Surrogate-model predictions for real and hypothetical materials (not simulated directly)

[ML-DFT-r2SCAN] LaGeSbO6 in P312: electronic part of the relative permittivity (εel) = 3.67
[ML-r2SCAN+rVV10 with HSE06 band edges] indium yttrium arsenide (InYAs2) in R3m, native yttrium interstitial (Y(i)) (remark: further charges may be stable): (+/0) thermodynamic transition level above the valence band edge = 0.67 eV
[ML-r2SCAN+rVV10 with HSE06 band edges] RhF3(01-12) [R-3c]/WS2(0001) [P63/mmc] interface: ΔEv (RhF3 relative to WS2) = -2.00 eV
[ML-DFT-r2SCAN] amorphous In29Te56Si15 (remark: a learned potential made the glass): ε(0) = 16.9
[ML-HSE06+SOC] interface of Ga0.3125Al0.6875Sb with In0.4375Al0.3125Ga0.25As0.875Sb0.125, strained to InAs0.9375Sb0.0625 (001) (remark: this method failed a lab check): ΔEc (In0.4375Al0.3125Ga0.25As0.875Sb0.125 relative to Al0.6875Ga0.3125Sb) = -0.99 eV
[ML-DFT-r2SCAN] sodium actinium niobium oxide (NaAc2NbO6) in P1: G-modulus = 44.2 GPa
[ML-r2SCAN+D3] a-Ga–Ge–As–Te–Se (8 at.% Ga, 5 at.% Ge, 20 at.% As, 12 at.% Te and 55 at.% Se) (remark: a learned potential made the glass): energy of formation = -0.12 eV/atom
[ML-r2SCAN+rVV10 with HSE06 band edges] NbN(100) [Fm-3m]/BaTiO3(110) [P4mm] Schottky contact (remark: this method failed a lab check): electron injection barrier = 0.02 eV
[ML-DFT-r2SCAN] Sr6LaNi9Ag2Rh18 in P21/m: bare plasma frequency ωpl = 2.55 eV
[ML-DFT-r2SCAN] VCoAl in Cmcm, (001) surface: workfunction = 4.64 eV
[ML-r2SCAN+U] barium iron niobium oxide (Ba3FeNbO7) in P21/m (remark: without LO-TO splitting): maximum zone-center phonon frequency (no LO-TO splitting) = 798 1/cm
[ML-DFT-r2SCAN] W, dilute solid solution of chromium: enthalpy of solution from the pure element = 0.36 eV
[ML-r2SCAN+rVV10] CdSbAs in I212121, (100) surface: surface formation energy = 0.58 J/m2
[ML-r2SCAN+rVV10] amorphous Si65La31B4 oxide (remark: a learned potential made the glass): formation energy E_f = -3.23 eV/atom
[ML-r2SCAN+rVV10] ML HfSe2 on an IrTe2 electrode: ideal work of separation (unrelaxed) = 0.28 J/m2
[ML-r2SCAN+rVV10] HgPtBr5 in Fmmm: bulk elastic modulus = 19.4 GPa
[ML-DFT-r2SCAN] a-SiSrTaOx (Si:Sr:Ta = 64:32:4) (remark: a learned potential made the glass): energy of formation = -3.06 eV/atom
[ML-r2SCAN with HSE06 band edges] Sc5Sn3 contact on InAlP2(110) (remark: this method failed a lab check): electron injection barrier = 0.88 eV
[ML-DFT-HSE06] cerium bismuth oxide (Ce6BiO12) in R-3: estimated band gap Eg = 0.00 eV
[an ML model of a dielectric-dependent hybrid+SOC] interface of Sr0.5Pb0.5Ti0.25Ge0.75O3 with PbTiO3, strained to Ba0.5Ca0.5Zr0.5Hf0.5O3 (001) (remark: this method failed a lab check): ΔEc (PbTiO3 relative to Sr0.5Pb0.5Ti0.25Ge0.75O3) = -0.15 eV
[ML-DFT-HSE06] cesium magnesium tin telluride (Cs2MgSnTe4) in C2/m, cesium antisite on the tellurium site (Cs(Te)) (remark: further charges may be stable): (0/-) thermodynamic transition level above the valence band edge = 1.23 eV
[ML-DFT-r2SCAN] Ca3MgCuAg3Pt16 in F222: G-modulus = 57 GPa
[ML-r2SCAN+rVV10 with HSE06 band edges] SiC(100) [F-43m]/BaMg2Bi2(0001) [P-3m1] interface: ΔEv (SiC relative to BaMg2Bi2) = -1.31 eV
[ML-r2SCAN with HSE06's shift] amorphous Ge17Si15Sb10Te58 (remark: a learned potential made the glass; this method failed a lab check): estimated optical band gap Eg from the Tauc plot = 0.79 eV